# Surrogate-model predictions for real and hypothetical materials (not simulated directly)

* Lu2Se in P63/mmc: ML-r2SCAN+rVV10 states at the Fermi level 0.641 per eV per atom
* Hg2MgTe5Zn2 in I-4m2: ML-r2SCAN+rVV10 hydrostatic bulk modulus 46 GPa